Estimates for ideal, clean interfaces

ThN(100) (Fm-3m)/NaI(100) (Fm-3m) | ML-estimated r2SCAN+rVV10 (remark: this method failed a lab check: work of separation) | work of separation 0.43 J/m²
Pm-3n V3Sn(100) on Pnnm Zr2Se(110) | ML-estimated r2SCAN+rVV10 | work of separation 3 J/m²
NbAs(101) (I41md)/InTe(110) (Fm-3m) | ML-estimated r2SCAN+rVV10 | work of separation 1.87 J/m²
SrMnO3(111) (Pm-3m)/Te2O5(001) (P21) | ML-estimated r2SCAN+rVV10 | work of separation 1.66 J/m²
Pm-3m YbHg(111) on P-3m1 CaMg2As2(10-11) | ML-estimated r2SCAN+rVV10 (remark: this method failed a lab check: work of separation) | work of separation 1.07 J/m²
Sb(0001) on MgB2(10−11) (aluminium diboride structure) | ML-estimated r2SCAN+rVV10 (remark: this method has passed no lab check, and failed one on pairs that react) | work of separation 0.9 J/m²
TiAl3(112) (I4/mmm)/Ta3I7(001) (Cmce) | ML-estimated r2SCAN+rVV10 (remark: this method failed a lab check: work of separation) | work of separation 0.48 J/m²
KZnF3(110) (Pm-3m)/CuInS2(101) (I-42d) | ML-estimated r2SCAN+rVV10 | work of separation 0.72 J/m²
Ru4Si3(001) (Pnma)/NbAs(103) (I41md) | ML-estimated r2SCAN+rVV10 | work of separation 2.66 J/m²
C2/m Ni3Sn4(001) on Pm-3m TlCl(110) | ML-estimated r2SCAN+rVV10 (remark: this method failed a lab check: work of separation) | work of separation 0.63 J/m²
Co2FeAl(100) (Fm-3m)/Ca2Ge(001) (Pnma) | ML-estimated r2SCAN+rVV10 (remark: this method failed a lab check: work of separation) | work of separation 2.39 J/m²
Fm-3m SrS(100) on P-3m1 CaMg2N2(0001) | ML-estimated r2SCAN+rVV10 | work of separation 0.56 J/m²
SrMnO3(111) (Pm-3m)/CsS(010) (Immm) | ML-estimated r2SCAN+rVV10 | work of separation 0.99 J/m²
Ti6O(10-10) (P-31c)/Ni3Si(100) (Pm-3m) | ML-estimated r2SCAN+rVV10 | work of separation 5.12 J/m²
PdAs2(100) (Pa-3)/BaZrO3(110) (Pm-3m) | ML-estimated r2SCAN+rVV10 (remark: this method failed a lab check: work of separation) | work of separation 0.94 J/m²
WS2(0001) (P63/mmc)/AgBr(100) (Fm-3m) | ML-estimated r2SCAN+rVV10 | work of separation 0.36 J/m²